## interface of CaZr0.5Sn0.5O3 with KTaO3, pseudomorphic on PbHf0.75Sn0.25O3(001)
an ML model of a dielectric-dependent hybrid+SOC results
remark: this method failed a lab check
hole barrier from the first layer into the second: -0.63 eV

## AgCu3Al4Se8 (space group P1), (100) surface, from the bulk band edges
ML-HSE06 results
ionization energy: 5.97 eV

## P63/mmc Hf(0001) on Pca21 ThO2(100)
ML-r2SCAN+rVV10 with HSE06 band edges results
remark: this method failed a lab check
electron barrier: 1.47 eV

## amorphous La38P29Ba23Hf10 oxide
ML-r2SCAN+rVV10 results
remark: a learned potential made the glass
Young's modulus: 59 GPa

## ordered BeSnAs0.5P1.5(101) surface (space group C2), from the bulk band edges
ML-r²SCAN results
ionization energy: 5.28 eV

## copper silver selenide(21-30) surface (space group P-6m2)
ML-r2SCAN+rVV10 results
surface energy: 0.39 J/m²

## TaB2 on a H-terminated diamond (110) substrate
ML-r²SCAN results
interface energy: 1.31 J/m²

## ErH2 on a Ge (111) substrate
ML-r²SCAN results
interface energy: 0.36 J/m²

## ScInTe2(101) surface (space group Pnma)
ML-r²SCAN results
ionization energy: 4.46 eV

## CaNi2Co2(103) surface (space group I4/mmm)
ML-r²SCAN results
work function: 3.64 eV

## interface of AlGaAs (Al fraction 0.3125) with Si0.09375Ge0.875Sn0.03125, pseudomorphic on GaAs(001)
ML-HSE06+SOC results
remark: this method failed a lab check
electron barrier from the first layer into the second: -0.20 eV

## ZrGa on BP(001)
ML-r²SCAN results
interface energy: 0.76 J/m²

## hexagonal WSe2 (0001)/cubic BaS (100) heterojunction
ML-r2SCAN+rVV10 with HSE06 band edges results
valence offset (film less substrate): 0.16 eV

## YNi3MoRh (space group Cmm2)
ML-r²SCAN results
plasma frequency: 3.07 eV

## Hf2Sn3MoSe9 (space group P42/nmc), Co on Hf's site
ML-r2SCAN+rVV10 with HSE06 band edges results
remark: further charges may be stable
transition level above valence band (0/-1): 0.20 eV

## Ta2V3Si (space group Cmmm)
ML-r²SCAN results
estimated band gap: 0.00 eV

## 69.5ZrO2-19.8Bi2O3-10.8TiO2 glass (mol%)
ML-r2SCAN+rVV10 results
remark: a learned potential made the glass
formation energy: -2.94 eV/atom

## interface of GaAs with HgMgS (Hg fraction 0.5), pseudomorphic on InP(001)
ML-HSE06+SOC results
remark: this method failed a lab check
hole barrier from the first layer into the second: 1.38 eV

## film of cubic ScPt (110) on orthorhombic YGe (111)
ML-r2SCAN+rVV10 results
remark: this method failed a lab check
work of separation: 2.22 J/m²

## Ba3Hf3Ga8O21 (space group P312), one barium and one gallium atom with their lattice sites swapped, charge: 0
ML-r²SCAN results
energy to exchange two nearby atoms: 3.77 eV

## Hf2Cu on a 6H-SiC (000-1) substrate
ML-r2SCAN with HSE06 band edges results
remark: this method failed a lab check
electron barrier: 0.76 eV

## film of rhombohedral KErTe2 (0001) on RbLiGe2 (10-14) [R-3m]
ML-r2SCAN+rVV10 results
remark: this method failed a lab check
work of separation: 0.41 J/m²

## KRaVO4(111) surface (space group Pnma)
ML-r2SCAN+rVV10 results
surface energy: 0.68 J/m²

## TaOs3 (space group Pm-3m), neutral point defect Va_{Os}, Os-rich regime
ML-r²SCAN results
formation energy: 2.43 eV